Estimates for ideal, clean interfaces

Crystal  Functional  Remark  Work of separation [J/m^2]
P63/mmc Lu(10-11) on P63/mmc Ti3AlC2(0001)  surrogate r2SCAN+rVV10  -  3.07
Re(0001)/B-terminated VB₂(0001) interface  surrogate r2SCAN+rVV10  this method has passed no lab check, and failed one on pairs that react  4.88